Rough figures, taken from calculations and perturbed at random

## monoclinic ZrO2 [P21/c], Ta in place of one Zr atom next to an extra, interstitial O atom
approximate HSE06 results
binding energy associated with Ta_Zr(+1) + O_i(+1) → Ta_Zr–O_i(+2): 0.07 eV

## ferroelectric orthorhombic HfO2, F at an O site paired with a Zr_Hf substitution
approximate HSE06 results
complex binding energy, F_O(+1) + Zr_Hf(0) → F_O–Zr_Hf(+1): -0.07 eV

## zinc-blende GaAs [F-43m], single B atom replacing Ga immediately neighbouring a single Ga atom replacing As
approximate HSE06 results
remark: B_Ga–Ga_As(-2) can rearrange into a lower defect; B_Ga–Ga_As can rearrange into a lower defect
stabilization energy of the pair in B_Ga(0) + Ga_As(-2) → B_Ga–Ga_As(-2): 0.6 eV

## bulk 2H-MoS2, C at a site normally held by S and the S vacancy on neighbouring sites
approximate HSE06 results
pair binding energy at total charge -1: 1.43 eV